ML-r2SCAN gives the Ti host with Pd solute at T = 750 K a free energy of segregation to grain boundaries of -0.32 eV.

ML-r2SCAN predicts that amorphous Os70Al30 oxide (remark: a learned potential made the glass) has a predicted gap with tail states of 2.57 eV.

ML-HSE06 gives the (001) face of SrVO₂(PO₄) (P2₁/c) (from the bulk band edges) an ionization energy of 8.58 eV.

ML-r2SCAN gives a-Au₀.₃₃C₀.₀₉N₀.₃₁H₀.₂₇ (density 1.741 g/cm³) (remark: a learned potential made the glass) a static dielectric constant of 12.1.

ML-HSE06 gives a-Sc₀.₅Ta₀.₃₁La₀.₁₃Ge₀.₀₆O₁.₈₄ (remark: a learned potential made the glass) a predicted gap with tail states of 5.01 eV.

an ML model of a dielectric-dependent hybrid + SOC gives the KNb₀.₇₅Sb₀.₂₅O₃/KNbO₃ interface, strained to Ba₀.₅Sr₀.₅Sn₀.₂₅Ge₀.₇₅O₃ (001) (remark: this method failed a lab check) an electron barrier from the first layer into the second of -0.14 eV.

ML-r2SCAN+rVV10 predicts that GeTe (Pnma) has a mean lattice thermal conductivity with one isotope of each element at 300 K by the Boltzmann equation in r2SCAN of 3.4 W/(m K).

ML-r2SCAN+rVV10 predicts that monolayer Sb₂Te₃/ZrSiTe has a unrelaxed work of separation of 0.28 J/m².

ML-r2SCAN predicts that the (010) surface of LaAlBr6 (Pnna) has a surface energy of 0.05 J/m2.

ML-r2SCAN gives Sr₄Zn₅GaW₂N₁₁ (Fddd) a hole mass of 1.55 m_e.

ML-r2SCAN gives the V_O⁰ defect in Zn₇Ni₈CoO₁₆ (Pmma) (oxygen chemical potential at its upper limit) a defect formation energy of 4.18 eV.

ML-r2SCAN on a learned potential's paths gives As interstitial migration in orthorhombic chromium monoarsenide (path: the easiest) a migration barrier of 0.46 eV.

ML-HSE06 gives Zn₇BeTeSe₇ (P3m1) a predicted band gap of 2.02 eV.

ML-r2SCAN+rVV10 with HSE06 band edges predicts that a Fe (100) [Im3̄m] contact to Sm₂O₂S (011̄1) [P3̄m1] (remark: this method failed a lab check; 4f levels left out) has an electron barrier of 0.93 eV.

ML-r2SCAN gives the a-HfO₂–Bi₃Ga interface (remark: a learned potential made the glass; this method failed a lab check) an effective work function of 4.21 eV.

ML-LDA gives the (101) face of triiron aluminide (Fe₃Al) (I4/mmm) a surface energy of 2.84 J/m2.

ML-r2SCAN on a learned potential's paths gives Al diffusion via vacancies in zinc-blende aluminium nitride (ion charge: 3, path: the easiest) a migration barrier of 2.34 eV.

ML-r2SCAN predicts that Zr₃Ti₉Ga₃N₄ (P6̄m2) has an energy of formation of -1.13 eV/atom.

ML-r2SCAN gives Hf₂Ta₅W₆ (R3̄m) a plasma frequency of 4.38 eV.

ML-r2SCAN gives amorphous silicon strontium aluminum oxynitride (Sr/(Si+Sr+Al) = 0.28, Al/(Si+Sr+Al) = 0.07, N/(N+O) = 0.08) (remark: a learned potential made the glass) a formation energy of -2.90 eV/atom.

ML-r2SCAN+rVV10 with HSE06 band edges predicts that a TiN (100) [Fm3̄m] contact to ZrO₂ (100) [Pca2₁] (remark: this method failed a lab check) has an electron barrier of 1.14 eV.

ML-r2SCAN+rVV10 predicts that Al-terminated AlB₂ (101̄4) with an Au (111) overlayer (remark: this method failed a lab check) has a work of separation of 2.42 J/m².

ML-r2SCAN gives LaCr3Si2 (P6/mmm) a bulk modulus of 86 GPa.

ML-HSE06 + SOC gives the InAlAs (25% In)/GaAsSb (68.75% Sb) interface, strained to AlAs₀.₅P₀.₅ (001) (remark: this method failed a lab check) a hole barrier from the first layer into the second of -1.22 eV.